Learned estimates of DFT results for possibly hypothetical materials:

Q: What does ML-r²SCAN+rVV10 give for amorphous Si61B24P15 oxide (remark: a learned potential made the glass)?
A: The elastic modulus (E) is 51.3 GPa.

Q: What does ML-r²SCAN+rVV10 give for amorphous Ge12Si7Te76S5 (remark: a learned potential made the glass)?
A: The elastic modulus (E) is 18.7 GPa.

Task: estimate the ML-r²SCAN+rVV10 result for amorphous Mg$_{55.1}$O$_{24.7}$N$_{20.2}$ (remark: a learned potential made the glass).
Answer: elastic modulus (E) 111 GPa

Q: What does ML-r²SCAN+rVV10 give for amorphous Te$_{30}$Si$_{3.3}$O$_{66.7}$ (remark: a learned potential made the glass)?
A: The elastic modulus (E) is 46.6 GPa.

Q: What does ML-r²SCAN+rVV10 give for amorphous Hf$_{21.2}$Si$_{8.7}$Al$_{4.9}$O$_{61.3}$N$_{3.9}$ (remark: a learned potential made the glass)?
A: The elastic modulus (E) is 130 GPa.

Q: What does ML-r2SCAN give for amorphous iron-chromium-boron (84 at.% Fe, 8 at.% Cr and 8 at.% B) (remark: a learned potential made the glass; the modulus is about 15% above a fully relaxed glass's)?
A: The elastic modulus (E) is 147 GPa.

Task: estimate the ML-r²SCAN+rVV10 result for amorphous Hf$_{16.7}$Nb$_{14.2}$O$_{69}$ (remark: a learned potential made the glass).
Answer: elastic modulus (E) 108 GPa

Q: What does ML-r²SCAN+rVV10 give for amorphous P10Te69As21 (remark: a learned potential made the glass)?
A: The elastic modulus (E) is 19.9 GPa.

Q: What does ML-r²SCAN+rVV10 give for amorphous Hf$_{25.5}$Si$_{9.9}$O$_{51.6}$N$_{12.9}$ (remark: a learned potential made the glass)?
A: The elastic modulus (E) is 138 GPa.

Task: estimate the ML-r²SCAN+rVV10 result for amorphous Al73Nb19W8 oxide (remark: a learned potential made the glass).
Answer: elastic modulus (E) 124 GPa

Q: What does ML-r²SCAN+rVV10 give for amorphous germanium-antimony-tellurium-selenium (24 at.% Ge, 14 at.% Sb, 56 at.% Te and 6 at.% Se) (remark: a learned potential made the glass)?
A: The elastic modulus (E) is 21.8 GPa.

Q: What does ML-r²SCAN+rVV10 give for amorphous Al75Na25 oxide (remark: a learned potential made the glass)?
A: The elastic modulus (E) is 106 GPa.

Q: What does ML-r²SCAN+rVV10 give for amorphous silver-germanium-arsenic (22 at.% Ag, 20 at.% Ge and 58 at.% As) (remark: a learned potential made the glass)?
A: The elastic modulus (E) is 47.7 GPa.

Q: What does ML-r²SCAN+rVV10 give for amorphous Na$_{35.9}$Ge$_{15.4}$O$_{48.7}$ (remark: a learned potential made the glass)?
A: The elastic modulus (E) is 45.5 GPa.

Q: What does ML-r²SCAN+rVV10 give for amorphous Ge17Sb13Se70 (remark: a learned potential made the glass)?
A: The elastic modulus (E) is 15.3 GPa.

Q: What does ML-r²SCAN+rVV10 give for amorphous Hf$_{15.4}$Zr$_{12.4}$Si$_{2.9}$W$_{2}$O$_{67.3}$ (remark: a learned potential made the glass)?
A: The elastic modulus (E) is 124 GPa.